crystal & space group & system & theory & remark & result \\
\hline
Zn2O3 & C2/m & interstitial H, in the growth that favours it most & ML-r2SCAN with HSE06 band edges & further charges may be stable & formation energy with Fermi level in mid gap 0.68 eV \\
LuNbO4 (lutetium niobate) & I41/a & Nb on the Lu site, optimal growth conditions for forming the defect & ML-r2SCAN with HSE06 band edges & further charges may be stable & formation energy with Fermi level in mid gap -0.94 eV \\
mullite-type Bi2Al4O9 & - & Bi-site Sn & an ML model of the study of a defect (r2SCAN, against HSE06's band edges) & further charges may be stable & defect's formation energy in mid-gap, under the growth that favours it 1.52 eV \\
Mg2Be11Zn3S16 & P-3m1 & S-site As & an ML model of the study of a defect (r2SCAN+rVV10, against HSE06's band edges, with one trapped carrier's self-interaction removed) & further charges may be stable & defect's formation energy in mid-gap, under the growth that favours it 0.81 eV \\